Estimated by a model fitted to DFT

orthorhombic Cu2SnTe3 (010)/hexagonal SrAg5 (10-10) was studied in estimated r2SCAN+rVV10, where its work of separation equals 1.33 J/m².

P-421m BaTe3(001) on I-4 ZnGa2Se4(001) was studied in estimated r2SCAN+rVV10, where its work of separation equals 0.56 J/m².

Within estimated r2SCAN+rVV10, the Ga (010)–Sr-ended orthorhombic perovskite-type SrZrO3 (101) interface (remark: this method failed a lab check: a work of adhesion's change between two substrates) is found to have a work of separation of 0.86 J/m².

cubic Rb2Se (110)/monoclinic LaTaO4 (100) was studied in estimated r2SCAN+rVV10, where its work of separation equals 0.94 J/m².